Surrogate-model predictions

1. Ti₆Ge₅(010)/Rb₂Se₃(010) junction: estimated r2SCAN+rVV10 (remark: this method failed a lab check: work of separation) work of separation W_sep 1.37 J/m2